Estimated by a model fitted to DFT

monoclinic HfO2 in P21/c, In on Hf's site next to a vacancy of Hf by ML-estimated DFT-HSE06 (remark: shallow levels aren't counted) -> Ec − ε(0/-1) 4.55 eV